# Estimates from a network trained on simulations for possibly hypothetical materials (not first-principles results)

We ran ML-r2SCAN+U and HSE06 on Ti2O9N2 (space group C2/m) and found that its static dielectric constant is 11.7. When Li3InB2O6 (space group Pm) is calculated with ML-r2SCAN, the static dielectric constant is 7.2. We ran ML-r2SCAN on AlSbO4 (space group Cmmm) and found that its static dielectric constant is 10.4. We ran ML-r2SCAN and r2SCAN+rVV10 on Ba2MgAs2 (space group Ibam) and found that its static dielectric constant is 19.1. We ran ML-r2SCAN on AgZrO5V (space group P-1) and found that its static dielectric constant is 19.3. When La3In3Ga3W2N13 (space group Cc) is calculated with ML-r2SCAN, the static dielectric constant is 17.7. We ran ML-r2SCAN on VGaO4 (space group I4_1/amd) and found that its static dielectric constant is 17.2. We ran ML-r2SCAN+U and HSE06 on Li2CoO2 (space group Ibca) and found that its static dielectric constant is 7.4. When Al2V2As2PbO12 (space group C2/m) is calculated with ML-r2SCAN, the static dielectric constant is 18.0. When MoRb2O2Cl4 (space group C2/m) is calculated with ML-r2SCAN and r2SCAN+rVV10, the static dielectric constant is 5.82. When MnSb2O4 (space group Pbcn) is calculated with ML-r2SCAN+U and PBEsol+U, the static dielectric constant is 14.6. When CdBaO2 (space group Pnma) is calculated with ML-r2SCAN, the static dielectric constant is 17.5. We ran ML-r2SCAN and HSE06 on NpPN4Ra (space group P2_1/c) and found that its static dielectric constant is 20.0. When MoV3O6 (space group R3) is calculated with ML-r2SCAN+U+rVV10, with HSE06's ε∞, the static dielectric constant is 15.6. When KSr(CO3)F (space group P-6m2) is calculated with ML-r2SCAN, the static dielectric constant is 7.3. We ran ML-r2SCAN and HSE06 on Cr3CsS5 (space group C2/m) and found that its static dielectric constant is 11.0.